{"formula": "Y-Pt-Ga-Sn compound Y2Pt4GaSn3", "sg": "P-4m2", "case": "single Ga ↔ Sn site swap, charge: 0", "xc": "ML-r2SCAN", "antisite pair formation energy (nearby sites) [eV]": -0.2}